# Approximate values from a learned model for materials that may not exist (not simulated directly)

Compound & Symmetry & Method & Result \\
\hline
Y4CPSe2 & P2/m, no. 10 & ML-DFT (r2SCAN) & ρλ product along the best axis 23.4 ×10⁻¹⁶ Ω m² \\
BaY(CO3)F2 & P63/m, no. 176 & ML-DFT (r2SCAN) & vibrational contribution to the free energy at 600 K -58 meV per atom \\
CsAuGeSe4 & P42/mnm & ML-DFT (r2SCAN) & cohesion energy 3.13 eV per atom \\
Ca16Sn7CS32 & P1, no. 1 & ML-r2SCAN+rVV10 & magnetic moment per atom 0.000 μB/atom \\